P (space group #227), P interstitial, under the most favorable growth conditions for the defect by ML-r2SCAN with HSE06 band edges (remark: further charges may be stable) -> energy of defect formation with the Fermi level at the gap centre 2.61 eV
TiPbI₆ (space group #164), H interstitial by an ML model of the study of a defect (r2SCAN+rVV10, against HSE06's band edges) (remark: further charges may be stable) -> E_form (mid-gap Fermi level, growth conditions favoring the defect) 1.45 eV
BiY₃O₆ (space group #36), Bi-on-Y antisite, under the most favorable growth conditions for the defect by ML-r2SCAN with HSE06 band edges (remark: further charges may be stable) -> energy of defect formation with the Fermi level at the gap centre 0.47 eV
CdAl2Te4 (space group I-4), interstitial H, in the growth that favours it most by ML-r2SCAN+rVV10 with HSE06 band edges (remark: further charges may be stable) -> energy of defect formation with the Fermi level at the gap centre 1.74 eV
LiAuF4 (space group C2/c), O on F's site, in the growth that favours it most by ML-r2SCAN with HSE06 band edges (remark: further charges may be stable) -> energy of defect formation with the Fermi level at the gap centre 2.19 eV
Ga₂LaP₃ (space group #26), Al atom occupying a Ga lattice site, under the most favorable growth conditions for the defect by ML-r2SCAN+rVV10 with HSE06 band edges (remark: further charges may be stable) -> energy of defect formation with the Fermi level at the gap centre 0.06 eV
BaMo3O10 (space group P21/c), interstitial H, in the growth that favours it most by ML-r2SCAN with HSE06 band edges (remark: further charges may be stable) -> energy of defect formation with the Fermi level at the gap centre -0.47 eV
CaBa₂O₃ (space group #164), As interstitial by an ML model of the study of a defect (r2SCAN, against HSE06's band edges) (remark: further charges may be stable) -> E_form (mid-gap Fermi level, growth conditions favoring the defect) 2.28 eV
Y₇LaO₁₂ (space group #15), Zr atom occupying an Y lattice site, under the most favorable growth conditions for the defect by ML-r2SCAN with HSE06 band edges (remark: further charges may be stable) -> energy of defect formation with the Fermi level at the gap centre -1.29 eV
GeSi₂O₆ (space group #15), Pd atom occupying an O lattice site, under the most favorable growth conditions for the defect by ML-r2SCAN with HSE06 band edges (remark: further charges may be stable) -> energy of defect formation with the Fermi level at the gap centre 2.79 eV
Hf₃Nd₄O₁₂ (space group #1), H interstitial by an ML model of the study of a defect (r2SCAN, against HSE06's band edges) (remark: further charges may be stable) -> E_form (mid-gap Fermi level, growth conditions favoring the defect) 0.75 eV
GaZn₃AsS₃ (space group #25), Sb atom occupying a S lattice site, under the most favorable growth conditions for the defect by ML-r2SCAN+rVV10 with HSE06 band edges (remark: further charges may be stable) -> energy of defect formation with the Fermi level at the gap centre 1.03 eV
CsK5Mg6F18 (space group C2/m), Sr on K's site, in the growth that favours it most by ML-r2SCAN with HSE06 band edges (remark: further charges may be stable) -> energy of defect formation with the Fermi level at the gap centre -1.74 eV
MgGeO₃ (space group #15), Ga atom occupying a Ge lattice site, under the most favorable growth conditions for the defect by ML-r2SCAN with HSE06 band edges (remark: further charges may be stable) -> energy of defect formation with the Fermi level at the gap centre 0.92 eV
Al₁₄Ca₁₂O₃₃ (space group #82), H interstitial by an ML model of the study of a defect (r2SCAN, against HSE06's band edges) (remark: further charges may be stable) -> E_form (mid-gap Fermi level, growth conditions favoring the defect) 0.26 eV
BiHoGd₁₆Ba₂O₂₇ (space group #8), Cl atom occupying an O lattice site, under the most favorable growth conditions for the defect by ML-r2SCAN with HSE06 band edges (remark: further charges may be stable) -> energy of defect formation with the Fermi level at the gap centre 1.90 eV
Be2Ge2As3P (space group C2), Sb on Ge's site, in the growth that favours it most by ML-r2SCAN with HSE06 band edges (remark: further charges may be stable) -> energy of defect formation with the Fermi level at the gap centre 1.07 eV
ordered Mg₀.₈Zn₀.₂Te (space group #3), Fe atom occupying a Zn lattice site by an ML model of the study of a defect (r2SCAN+rVV10, against HSE06's band edges, with one trapped carrier's self-interaction removed) (remark: further charges may be stable) -> E_form (mid-gap Fermi level, growth conditions favoring the defect) 0.41 eV
majindeite (Mo₃Mg₂O₈), F atom occupying an O lattice site, under the most favorable growth conditions for the defect by ML-r2SCAN with HSE06 band edges (remark: further charges may be stable) -> energy of defect formation with the Fermi level at the gap centre 0.26 eV
Lu₂Se₃ (space group #206), H interstitial, under the most favorable growth conditions for the defect by ML-r2SCAN+rVV10 with HSE06 band edges (remark: further charges may be stable) -> energy of defect formation with the Fermi level at the gap centre 1.73 eV
CrSbS₃ (space group #62), Cr vacancy, under the most favorable growth conditions for the defect by ML-r2SCAN with HSE06 band edges (remark: further charges may be stable) -> energy of defect formation with the Fermi level at the gap centre 1.58 eV
ordered Sn₀.₅Ge₀.₅O₂ (space group #109), Sb atom occupying a Sn lattice site, under the most favorable growth conditions for the defect by ML-r2SCAN with HSE06 band edges (remark: further charges may be stable) -> energy of defect formation with the Fermi level at the gap centre -1.43 eV
Sc2S3 (space group C2/m), N on S's site, in the growth that favours it most by ML-r2SCAN with HSE06 band edges (remark: further charges may be stable) -> energy of defect formation with the Fermi level at the gap centre 1.54 eV